Machine-learning estimates for materials that may not exist (not calculations):

NaNiPS4 in #216
functional: ML-r2SCAN+U
separation of the two highest valence bands in the VBM spin channel: 0.03 eV

LiCa3FeO6 in #167
functional: ML-r2SCAN+U
separation of the two highest valence bands in the VBM spin channel: 0.00 eV

ZrGa4Ni2RuO12 in #19
functional: ML-r2SCAN+U
separation of the two highest valence bands in the VBM spin channel: 0.01 eV

BaCr(AsO4)2 in #12
functional: ML-r2SCAN+U
separation of the two highest valence bands in the VBM spin channel: 0.14 eV

NaPuVO4(SeO4) in I-4
functional: ML-r²SCAN
separation of the two highest valence bands in the VBM spin channel: 0.06 eV

Li2TlCrBr6 in #146
functional: ML-r2SCAN+U+rVV10
separation of the two highest valence bands in the VBM spin channel: 0.16 eV

ZnSrCr4O8 in #8
functional: ML-r2SCAN+U
separation of the two highest valence bands in the VBM spin channel: 0.04 eV

ZrNiSn2F12 in #6
functional: ML-r2SCAN+U
separation of the two highest valence bands in the VBM spin channel: 0.23 eV

Gd4Si3Se6S6 in #161
functional: ML-r²SCAN
separation of the two highest valence bands in the VBM spin channel: 0.01 eV

K3EuTa2O8 in P21/m
functional: ML-r²SCAN
separation of the two highest valence bands in the VBM spin channel: 0.00 eV

Sr2MnMoO6 in #1
functional: ML-r2SCAN+U
separation of the two highest valence bands in the VBM spin channel: 0.48 eV

KNiH9C2O10 in #2
functional: ML-r2SCAN+U
separation of the two highest valence bands in the VBM spin channel: 0.05 eV